Estimates for ideal, clean interfaces

* rhombohedral Ni3C(01-12)/tetragonal AgAlSe2(110) stack: ML-r²SCAN+rVV10 (remark: this method failed a lab check: work of separation) work of separation 2.1 J m⁻²
* I4/mmm Ba2SnO4(001) on P-4m2 AlInAs2(001) [zincblende (100)]: ML-r²SCAN+rVV10 work of separation 1 J m⁻²
* Fm-3m NaI(100) on F-43m CdTe(100): ML-r²SCAN+rVV10 work of separation 0.4 J m⁻²
* L12 Ni3Si(100)/orthorhombic V3B4(001) stack: ML-r²SCAN+rVV10 work of separation 5.2 J m⁻²
* Fddd TiGe2(111) on Pmc21 ScAlN2(010) [wurtzite (10-10)]: ML-r²SCAN+rVV10 (remark: this method failed a lab check: work of separation) work of separation 1.9 J m⁻²
* L12 ScRh3(111)/InSe(0001) [P-6m2] stack: ML-r²SCAN+rVV10 (remark: this method failed a lab check: work of separation) work of separation 1.2 J m⁻²
* Ga(010) on OsO2(101) (rutile structure): ML-r²SCAN+rVV10 (remark: this method has passed no lab check, and failed one on pairs that react) work of separation 2.2 J m⁻²
* hexagonal Ti3Se4(10-10)/tetragonal LaOF(100) stack: ML-r²SCAN+rVV10 (remark: this method failed a lab check: work of separation) work of separation 1.2 J m⁻²
* cubic ZrC(100)/Heusler Co2MnGe(100) stack: ML-r²SCAN+rVV10 work of separation 3.5 J m⁻²
* TaN(10-10) [P-6m2]/trigonal BaMg2Sb2(0001) stack: ML-r²SCAN+rVV10 (remark: this method failed a lab check: work of separation) work of separation 0.8 J m⁻²
* I4/mmm Cs2HgO2(110) on P42/nmc HgI2(001): ML-r²SCAN+rVV10 work of separation 0.3 J m⁻²
* Sr(001) on VSi2(0001) (C40 structure): ML-r²SCAN+rVV10 (remark: this method has passed no lab check, and failed one on pairs that react) work of separation 1.4 J m⁻²